Q: What does ML-r²SCAN+rVV10 give for the (01-12) surface of Sc2CF2 in R-3m?
A: The predicted surface band gap is 1.2 eV.

Q: What does ML-r²SCAN give for a (001)-oriented surface of Na₂UMo₂O₁₀ in C2/m, monoclinic?
A: The predicted surface band gap is 2.7 eV.

Task: estimate the ML-r²SCAN result for the (11-20) surface of Ca3AlN3 in P63/m.
Answer: predicted surface band gap 1.1 eV

Task: estimate the ML-r²SCAN+U result for a (011̄2)-oriented surface of ScMoF₆ in R3̄, rhombohedral.
Answer: predicted surface band gap 3.3 eV

Q: What does ML-r²SCAN give for the (110) surface of LiAlSi2O6 in C2/c?
A: The predicted surface band gap is 5.6 eV.

Task: estimate the ML-r²SCAN+rVV10 result for the (100) surface of SrBr2 in Pnma.
Answer: predicted surface band gap 4.9 eV

Q: What does ML-r²SCAN give for a (311)-oriented surface of rock-salt CdO?
A: The predicted surface band gap is 0.1 eV.

Q: What does ML-r²SCAN give for a (011̄2)-oriented surface of RbTa₃O₆(SiO₃)₂ in P3̄m1, trigonal?
A: The predicted surface band gap is 2.5 eV.

Q: What does ML-r²SCAN give for a (111)-oriented surface of CoGeTe in Pbca, orthorhombic?
A: The predicted surface band gap is 0.1 eV.

Q: What does ML-r²SCAN+rVV10 give for a (100)-oriented surface of Ca₃GeO in Pnma, orthorhombic?
A: The predicted surface band gap is 0.1 eV.

Task: estimate the ML-r²SCAN result for a (101̄)-oriented surface of Ca₃Si₂P₄ in P2₁/c, monoclinic.
Answer: predicted surface band gap 1.2 eV

Task: estimate the ML-r²SCAN result for a (0001)-oriented surface of BaCa₂S₃ in P3̄m1, trigonal.
Answer: predicted surface band gap 2.0 eV

Q: What does ML-r²SCAN give for a (201)-oriented surface of LiSb₃O₈ in C2/c, monoclinic?
A: The predicted surface band gap is 1.3 eV.

Q: What does ML-r²SCAN+U+rVV10 give for a (001)-oriented surface of Ni₂XeF₁₀ in P1̄, triclinic?
A: The predicted surface band gap is 2.0 eV.

Q: What does ML-r²SCAN give for a (134)-oriented surface of Na₂SeO₄ in Fddd, orthorhombic?
A: The predicted surface band gap is 4.0 eV.

Q: What does ML-r²SCAN give for a (101)-oriented surface of In₂WO₆ in P2/c, monoclinic?
A: The predicted surface band gap is 2.8 eV.

Task: estimate the ML-r²SCAN result for a (0001)-oriented surface of CoSc₇Cl₁₂ in R3̄, rhombohedral.
Answer: predicted surface band gap 0.2 eV

Q: What does ML-r²SCAN give for the (110) surface of CaFeO(BO3) in Ccc2?
A: The predicted surface band gap is 2.9 eV.

Q: What does ML-r²SCAN give for a (112̄0)-oriented surface of La₆MoO₁₂ in R3̄, rhombohedral?
A: The predicted surface band gap is 2.6 eV.

Task: estimate the ML-r²SCAN result for a (001)-oriented surface of Ra₂CrO₅ in C2/m, monoclinic.
Answer: predicted surface band gap 1.3 eV

Q: What does ML-r²SCAN give for a (010)-oriented surface of Ra₂V₂O₇ in C2/m, monoclinic?
A: The predicted surface band gap is 3.6 eV.

Task: estimate the ML-r²SCAN result for the (0001) surface of Na2HfMoO6 in P-31c.
Answer: predicted surface band gap 2.9 eV

Task: estimate the ML-r²SCAN+rVV10 result for a (111̄)-oriented surface of CaAsP in C2, monoclinic.
Answer: predicted surface band gap 0.4 eV

Q: What does ML-r²SCAN give for the (110) surface of ZnSe in F-43m?
A: The predicted surface band gap is 1.8 eV.

Q: What does ML-r²SCAN give for a (001)-oriented surface of MgBi₂O₄ in C2/c, monoclinic?
A: The predicted surface band gap is 2.8 eV.

Task: estimate the ML-r²SCAN+U result for a (201̄)-oriented surface of LuFeO₃ in P2₁/m, monoclinic.
Answer: predicted surface band gap 2.2 eV

Task: estimate the ML-r²SCAN+rVV10 result for a (011)-oriented surface of CuHf₂N₃ in Cmcm, orthorhombic.
Answer: predicted surface band gap 0.8 eV

Task: estimate the ML-r²SCAN+rVV10 result for a (001)-oriented surface of ordered Cs₀.₅K₁.₅AgSb in Pm, monoclinic.
Answer: predicted surface band gap 1.1 eV

Q: What does ML-r²SCAN+rVV10 give for a (310)-oriented surface of Tl₃SbSe₄ in I4̄3m, cubic?
A: The predicted surface band gap is 1.2 eV.

Task: estimate the ML-r²SCAN result for a (102)-oriented surface of MoO₃ in P4/nmm, tetragonal.
Answer: predicted surface band gap 0.6 eV

Task: estimate the ML-r²SCAN result for a (101)-oriented surface of CsBaVO₄ in Pnma, orthorhombic.
Answer: predicted surface band gap 3.6 eV

Q: What does ML-r²SCAN give for a (013)-oriented surface of Sr₂CdO₃ in Immm, orthorhombic?
A: The predicted surface band gap is 1.9 eV.